Surrogate-model predictions

Task: estimate the estimated HSE06 result for O on Si's site next to P on Si's site in diamond cubic Si (Fd-3m).
Answer: binding energy of the complex (isolated defects minus complex) for neutral defects 1.68 eV

Task: estimate the ML-estimated HSE06 result for a Ti–P defect pair (Ti(Al)–P(Al)) in sapphire (Al₂O₃).
Answer: binding energy of the complex (isolated defects minus complex) for P(Al)²⁺ + Ti(Al)⁺ ⇌ (P(Al)–Ti(Al))³⁺ -0.6 eV

Task: estimate the ML-HSE06 result for diffusion of interstitial Fe in 4H-SiC (P6₃mc) (q=+1).
Answer: migration barrier 2.4 eV

Q: What does surrogate HSE06 give for a N–P defect pair (Nᵢ–P(Sn)) in α-SnO?
A: The binding energy of the complex (isolated defects minus complex) for neutral defects is 1.78 eV.